{"formula": "Sr9Sn3C2", "sg": "P-3m1", "xc": "ML-DFT-r2SCAN", "remark": "probably metallic, and in good metals electrons carry most of the heat", "minimum lattice thermal conductivity [W m⁻¹ K⁻¹]": 0.448}
{"formula": "Al6Ba4Ir3Rh4Y", "sg": "R3", "xc": "ML-DFT-r2SCAN", "remark": "probably metallic, and in good metals electrons carry most of the heat", "minimum lattice thermal conductivity [W m⁻¹ K⁻¹]": 0.531}
{"formula": "Ir2Nb2Pd", "sg": "Fmmm", "xc": "ML-DFT-r2SCAN", "remark": "probably metallic, and in good metals electrons carry most of the heat", "minimum lattice thermal conductivity [W m⁻¹ K⁻¹]": 0.90}
{"formula": "RbAmSe2", "sg": "R-3m", "xc": "ML-r2SCAN+rVV10", "remark": "probably metallic, and in good metals electrons carry most of the heat", "minimum lattice thermal conductivity [W m⁻¹ K⁻¹]": 0.377}
{"formula": "CuO6Sr2Ti", "sg": "P4/mmm", "xc": "ML-r2SCAN+U", "remark": "probably metallic, and in good metals electrons carry most of the heat", "minimum lattice thermal conductivity [W m⁻¹ K⁻¹]": 1.65}
{"formula": "CaLa4Ru", "sg": "Cm", "xc": "ML-DFT-r2SCAN", "remark": "probably metallic, and in good metals electrons carry most of the heat", "minimum lattice thermal conductivity [W m⁻¹ K⁻¹]": 0.290}
{"formula": "Ba7CsF27La4", "sg": "P2_1", "xc": "ML-DFT-r2SCAN", "minimum lattice thermal conductivity [W m⁻¹ K⁻¹]": 0.708}
{"formula": "Fe6Ga5Ge", "sg": "Cmmm", "xc": "ML-DFT-r2SCAN", "remark": "probably metallic, and in good metals electrons carry most of the heat", "minimum lattice thermal conductivity [W m⁻¹ K⁻¹]": 1.07}